Estimates, from a fitted model

compound | ML-estimated refractive index
Fe2MnCoO6: 2.84
Te0.57W0.43O2: 2.25
Ba$_{3}$As$_{4}$O$_{13}$: 1.70
CsTe$_{3}$BrO$_{9}$: 1.96
Tl$_{2}$Mn$_{2}$Mo$_{3}$O$_{12}$: 1.97
GeCl$_{2}$: 2.04
BrH$_{4}$PO$_{3}$: 1.57
Mn3Ga2Si3O12: 1.84
Hf0.89Lu0.11O1.9 [Fm-3m]: 2.14
Ca$_{2}$CuH$_{2}$Se$_{4}$O$_{12}$: 1.76
Ga$_{2}$Ca$_{3}$H$_{12}$O$_{12}$: 1.62
NaLu$_{0.995}$Ho$_{0.005}$F$_{4}$ [I4$_{1}$/a]: 1.44
V$_{0.8}$In$_{0.2}$O$_{1.01}$: 2.48
NbH4ClO4: 1.79
CuK$_{2}$S$_{2}$O$_{8}$: 1.56
MgGeSb$_{2}$: 3.46
KSrNa$_{4}$O$_{2}$Cl$_{3}$: 1.58
AgGa$_{0.65}$In$_{0.35}$S$_{2}$: 2.44
Ba0.1Pb0.9O: 2.59
TePt$_{2}$O$_{4}$: 2.70
CdSe$_{0.09}$S$_{0.91}$: 2.37
NiSiO$_{3}$: 1.80
BaAg$_{2}$Cl$_{4}$: 1.83